{"formula": "magnesium zinc cadmium selenide (MgZn2Cd2Se5)", "sg": "I-4m2, No. 119", "case": "O in an interstitial position", "xc": "an ML model of the study of a defect (r²SCAN+rVV10, against HSE06's band edges)", "remark": "further charges may be stable", "mid-gap defect formation energy in the most favourable chemical-potential limit [eV]": 2.3}
{"formula": "amorphous C29N6Sb65 (2.881 g/cm3)", "xc": "ML-r²SCAN+rVV10", "remark": "a learned potential made the glass", "elastic modulus (E) [GPa]": 93}
{"formula": "CsK2Cu2Cl6", "sg": "C2/m", "xc": "ML-r²SCAN+U+rVV10", "estimated energy gap [eV]": 0.0}
{"formula": "amorphous Mg73Si19Al8 oxide", "xc": "ML-r²SCAN with HSE06's shift", "remark": "a learned potential made the glass; this method failed a lab check", "estimated Tauc band gap [eV]": 4.9}
{"formula": "amorphous As11Ge42Te47", "xc": "ML-r²SCAN+rVV10", "remark": "a learned potential made the glass", "elastic modulus (E) [GPa]": 28}
{"formula": "magnesium sesquicarbide", "sg": "Pnnm, No. 58", "case": "S in an interstitial position", "xc": "an ML model of the study of a defect (r²SCAN, against HSE06's band edges, with one trapped carrier's self-interaction removed)", "remark": "further charges may be stable", "mid-gap defect formation energy in the most favourable chemical-potential limit [eV]": 5.0}
{"formula": "Ba5Mn23Re6RhAu", "sg": "C2/c, No. 15", "xc": "ML-HSE06", "estimated energy gap [eV]": 0.0}
{"formula": "cubic YPt3(110) deposited on cubic K2PdCl6(110)", "xc": "ML-r²SCAN+rVV10", "remark": "this method failed a lab check", "work per unit area to separate the interface into two free surfaces [J m⁻²]": 1.7}
{"formula": "Cs2SiSn2Te5Se4", "sg": "P2/c, No. 13", "xc": "ML-r2SCAN", "ε_elec from r2SCAN": 7.2}
{"formula": "hafnium titanium iron germanide (Hf2TiFe4Ge4)", "sg": "Pmmm, No. 47", "xc": "ML-r2SCAN", "estimated energy gap [eV]": 0.0}
{"formula": "Sr-Zn-Ag-Ir compound SrZnAgIr2", "sg": "P-6m2, No. 187", "case": "(0001) surface plane", "xc": "ML-r2SCAN", "surface energy [J m⁻²]": 1.2}
{"formula": "NiGe on ZnO(000-1)", "xc": "ML-r²SCAN with HSE06 band edges", "remark": "this method failed a lab check", "electron barrier height [eV]": 0.0}
{"formula": "amorphous La0.42Si0.37Y0.21O1.685", "xc": "ML-r2SCAN", "remark": "a learned potential made the glass", "energy of formation per atom [eV per atom]": -3.5}
{"formula": "amorphous Al0.43Si0.38Zr0.1B0.09OxNy (N/(N+O) = 0.37)", "xc": "ML-r²SCAN+rVV10", "remark": "a learned potential made the glass", "ΔE_form [eV per atom]": -2.3}
{"formula": "Fr4Cd2GeSiTe8", "sg": "Pca21", "case": "temperature: 300", "xc": "ML-r²SCAN+rVV10", "isotopically pure average lattice thermal conductivity at 300 K (r2SCAN, BTE) [W/m·K]": 0.24}
{"formula": "C10H22N4O10", "sg": "C2", "xc": "ML-r²SCAN+rVV10", "valence-band hole effective mass [mₑ]": 11}